Crystal	Space group	Theory	Solar energy absorption of an opaque layer [%]
Ca2Be3ZnGe4	P-4m2	ML-DFT-r2SCAN	46.3
Mg16Si7Ge	P4/nmm	ML-DFT-r2SCAN	50.8
La2NbPt3Ge4	P-4m2	ML-DFT-r2SCAN	45.9
Mg7Ga5Sn	Imm2	ML-DFT-r2SCAN	15.6
BaY2WTe6	P63/m	ML-DFT-r2SCAN	70.1
HfTi4Nb8Mo6	R-3m	ML-DFT-r2SCAN	33.7
Sc2PdSn6	Cmmm	ML-DFT-r2SCAN	35.1
Y2Al9Fe3Si2GeAu2	P4/nmm	ML-DFT-r2SCAN	46.3
ScAgAs2	I4/mmm	ML-DFT-r2SCAN	43.4
Ca3Pd2Sc4	C2/m	ML-DFT-r2SCAN	41.0
CaCu5Si2	Immm	ML-DFT-r2SCAN	32.8
AgPtZn4Ge2	P-6m2	ML-DFT-r2SCAN	34.9
Sc3Cu4Hf	R-3m	ML-DFT-r2SCAN	43.0
NaAg2O3	Pmmn	ML-DFT-r2SCAN	59.5
ScNbGaSn9	C2/m	ML-DFT-r2SCAN	29.4
SrScO	P-1	ML-DFT-r2SCAN	51.3
Nb3CrV2	P4/mmm	ML-DFT-r2SCAN	36.4
LaVGaSn2	P4mm	ML-DFT-r2SCAN	45.1
Zr2Pd2Mg	P4/mbm	ML-DFT-r2SCAN	41.5
CaIr2Zn2Ga	R3m	ML-DFT-r2SCAN	39.3
Ra2Al8Ni9Ag8	Pm	ML-DFT-r2SCAN	36.1
Ti12In5C8	P-6m2	ML-DFT-r2SCAN	47.0
Pt2LaAu4	C2/m	ML-DFT-r2SCAN	42.6
CaMg2Ga9	R-3m	ML-DFT-r2SCAN	20.0
Ta4Cr5Mo15	C2/m	ML-DFT-r2SCAN	34.8
Ca2Ni6Pt4Pb	P4/mmm	ML-DFT-r2SCAN	36.9
PtCuZnAl	F-43m	ML-DFT-r2SCAN	21.8
Ba3Pd4Sn4	C2/m	ML-DFT-r2SCAN	43.7
Ti3Pd12Zn	R3m	ML-DFT-r2SCAN	37.7
Ir5SnZn4	P4/mmm	ML-DFT-r2SCAN	39.3
MgNi4SbAs4Pd2	R3m	ML-DFT-r2SCAN	41.5
YPdZn2	P4/mmm	ML-DFT-r2SCAN	34.7